Surrogate-model predictions

Q: What does ML-r2SCAN+rVV10 give for the cubic perovskite-type strontium molybdate(IV) (110)–osmium(0001) interface (remark: this method has passed no lab check, and failed one on pairs that react)?
A: The interfacial work of separation is 2.32 J m⁻².

Task: estimate the ML-r2SCAN+rVV10 result for Fm-3m BaO(100) on Pm-3m TlCl(100).
Answer: interfacial work of separation 0.36 J m⁻²

Q: What does ML-r2SCAN+rVV10 give for Ir(001) on LiCl(001) (rock salt structure) (remark: this method failed a lab check: a work of adhesion's change between two substrates)?
A: The interfacial work of separation is 0.49 J m⁻².

Q: What does ML-r2SCAN+rVV10 give for Cmcm ScSi(111) on R-3m RbLaO2(10-14) (remark: this method failed a lab check: work of separation)?
A: The interfacial work of separation is 0.79 J m⁻².

Task: estimate the ML-r2SCAN+rVV10 result for a hexagonal technetium(10-11)/L12 VIr3(111) junction.
Answer: interfacial work of separation 5.54 J m⁻²

Task: estimate the ML-r2SCAN+rVV10 result for P-62m TaN(10-10) on R-3m Bi(0001).
Answer: interfacial work of separation 1.52 J m⁻²

Task: estimate the ML-r2SCAN+rVV10 result for Pm-3m ThRh3(100) on P6/mmm VB2(10-12).
Answer: interfacial work of separation 5.6 J m⁻²

Task: estimate the ML-r2SCAN+rVV10 result for P4/mmm FeNi(001) on C2/c Nb2O5(001) (remark: this method failed a lab check: work of separation).
Answer: interfacial work of separation 2.08 J m⁻²